compound & symmetry & system & theory & remark & result \\
\hline
monoclinic Si$_{3}$GeAs$_{3}$C$_{2}$ & P2$_{1}$/m & - & ML-r²SCAN & - & bulk elastic modulus 49.6 GPa \\
orthorhombic Ti$_{6}$O$_{2}$N(011) & Pnnm & - & ML-RPBE & - & H adsorption energy (RPBE) -0.92 eV \\
tetragonal MnGaSi$_{2}$(111) & P4$_{2}$/mnm & - & ML-r²SCAN & - & surface energy γ 1.34 J m-2 \\
Sr2Ag3GaAl4 & P-4m2 & (111) surface & an ML model of the study of adsorption in HSE06+D4 (starting from r2SCAN's structures) & - & adsorption energy ΔE_O calculated with HSE06+D4 -2.00 eV \\
monoclinic Zr$_{3}$Ni$_{4}$As$_{4}$ & Pm & - & ML-r²SCAN & - & ω$_{p}$ 1.10 eV \\
Im-3m Li(100) on P42/mnm SnO2(100) & - & - & ML-r2SCAN+rVV10 & this method failed a lab check & ideal work of separation 3.34 J m-2 \\
BaZrO$_{3}$(100) covered by MoP(0001) & - & - & ML-r2SCAN+rVV10 with HSE06 band edges & this method failed a lab check & E$_{c}$ − E$_{F}$ at the interface 1.13 eV \\
trigonal SrCu$_{2}$GeS$_{4}$ & P3$_{1}$21 & - & ML-r2SCAN and r2SCAN+rVV10 & - & static k value 10.5 \\
monoclinic lanthanum diarsenide (LaAs$_{2}$) & P2$_{1}$/c & Se substituting for As & ML-r2SCAN+rVV10 with HSE06 band edges & further charges may be stable & (0/+) donor level above the valence band 0.25 eV \\
tetragonal BaCdSbF & P4/nmm & - & ML-r²SCAN & - & formation enthalpy -2.01 eV per atom \\
body-centered cubic vanadium & - & isolated Sc solute atom & ML-r²SCAN & - & solution enthalpy referenced to the pure solute element 1.41 eV \\
monoclinic Sc$_{10}$C$_{7}$(100) & C2/m & - & ML-r²SCAN & - & surface energy γ 1.17 J m-2 \\